Values estimated by a neural network for known or invented materials

Calculations on amorphous Si63La17Zr12Na8 oxide with ML-r2SCAN (remark: a learned potential made the glass) yield a total dielectric constant (electronic + ionic) of 8.7.
With ML-r2SCAN, we obtain for melt-quenched amorphous HfO2-SiO2-TiO2-Al2O3 (26.5 mol% SiO2, 13.8 mol% TiO2 and 5.8 mol% Al2O3, balance HfO2) (remark: a learned potential made the glass) a total dielectric constant (electronic + ionic) of 13.3.
Calculations on melt-quenched amorphous Se35B32Si26Sn7 with ML-r2SCAN (remark: a learned potential made the glass) yield a total dielectric constant (electronic + ionic) of 13.0.
With ML-r2SCAN, we obtain for melt-quenched amorphous ZnO-SiO2-ZrO2 (31 mol% SiO2 and 16 mol% ZrO2, balance ZnO) (remark: a learned potential made the glass) a total dielectric constant (electronic + ionic) of 11.2.
With ML-r2SCAN, we obtain for amorphous Bi63H37 at 2.389 g/cm³ (remark: a learned potential made the glass) a total dielectric constant (electronic + ionic) of 24.5.
Calculations on melt-quenched amorphous SiO2-ZnO-In2O3 (37.2 mol% ZnO and 6.4 mol% In2O3, balance SiO2) with ML-r2SCAN (remark: a learned potential made the glass) yield a total dielectric constant (electronic + ionic) of 7.5.
With ML-r2SCAN, we obtain for melt-quenched amorphous SrO-SiO2-B2O3 (41.9 mol% SiO2 and 4.7 mol% B2O3, balance SrO) (remark: a learned potential made the glass) a total dielectric constant (electronic + ionic) of 9.3.
With ML-r2SCAN, we obtain for amorphous Zn59In32Sn9 oxide (remark: a learned potential made the glass) a total dielectric constant (electronic + ionic) of 14.4.
With ML-r2SCAN, we obtain for melt-quenched amorphous Nb2O5-ZrO2 (45 mol% ZrO2, balance Nb2O5) (remark: a learned potential made the glass) a total dielectric constant (electronic + ionic) of 23.1.
With ML-r2SCAN, we obtain for melt-quenched amorphous Al2O3-BaO-SiO2 (38.8 mol% BaO and 11.9 mol% SiO2, balance Al2O3) (remark: a learned potential made the glass) a total dielectric constant (electronic + ionic) of 9.6.
Calculations on amorphous K58B26Ta16 oxide with ML-r2SCAN (remark: a learned potential made the glass) yield a total dielectric constant (electronic + ionic) of 8.3.
Calculations on melt-quenched amorphous SiO2-Y2O3-Nb2O5 (13.2 mol% Y2O3 and 12.6 mol% Nb2O5, balance SiO2) with ML-r2SCAN (remark: a learned potential made the glass) yield a total dielectric constant (electronic + ionic) of 8.7.
With ML-r2SCAN, we obtain for melt-quenched amorphous Sb42S32Te21Ge5 (remark: a learned potential made the glass) a total dielectric constant (electronic + ionic) of 31.1.
Calculations on melt-quenched amorphous Ta2O5-ZrO2-Al2O3-SiO2 (34.4 mol% ZrO2, 10.2 mol% Al2O3 and 9.4 mol% SiO2, balance Ta2O5) with ML-r2SCAN (remark: a learned potential made the glass) yield a total dielectric constant (electronic + ionic) of 16.4.
With ML-r2SCAN, we obtain for melt-quenched amorphous Al0.43Si0.42La0.15O1.56N0.1 (remark: a learned potential made the glass) a total dielectric constant (electronic + ionic) of 8.9.
Calculations on melt-quenched amorphous SiO2-TiO2-P2O5-GeO2 (24.5 mol% TiO2, 12.8 mol% GeO2 and 6.4 mol% P2O5, balance SiO2) with ML-r2SCAN (remark: a learned potential made the glass) yield a total dielectric constant (electronic + ionic) of 5.87.
Calculations on melt-quenched amorphous Ta2O5-TiO2-Ga2O3 (37.5 mol% Ta2O5 and 18.8 mol% Ga2O3, balance TiO2) with ML-r2SCAN (remark: a learned potential made the glass) yield a total dielectric constant (electronic + ionic) of 18.1.
Calculations on amorphous Cu90Sc10 oxynitride with 27% N with ML-r2SCAN (remark: a learned potential made the glass) yield a total dielectric constant (electronic + ionic) of 15.5.
Calculations on melt-quenched amorphous MgO-doped SiO2 (4 mol% MgO) with ML-r2SCAN (remark: a learned potential made the glass) yield a total dielectric constant (electronic + ionic) of 3.98.
With ML-r2SCAN, we obtain for melt-quenched amorphous ZnO-SnO2-Ga2O3 (39.2 mol% SnO2 and 5.8 mol% Ga2O3, balance ZnO) (remark: a learned potential made the glass) a total dielectric constant (electronic + ionic) of 14.2.
With ML-r2SCAN, we obtain for melt-quenched amorphous In2O3-HfO2-Al2O3 (29.3 mol% In2O3 and 13.6 mol% Al2O3, balance HfO2) (remark: a learned potential made the glass) a total dielectric constant (electronic + ionic) of 16.0.
Calculations on melt-quenched amorphous Te44S32Sn24 with ML-r2SCAN (remark: a learned potential made the glass) yield a total dielectric constant (electronic + ionic) of 24.4.
Calculations on melt-quenched amorphous In2O3-SnO2-SiO2 (41.4 mol% SnO2 and 15.7 mol% SiO2, balance In2O3) with ML-r2SCAN (remark: a learned potential made the glass) yield a total dielectric constant (electronic + ionic) of 14.5.
With ML-r2SCAN, we obtain for melt-quenched amorphous P2O5-Bi2O3-Y2O3 (22 mol% Bi2O3 and 18 mol% Y2O3, balance P2O5) (remark: a learned potential made the glass) a total dielectric constant (electronic + ionic) of 10.6.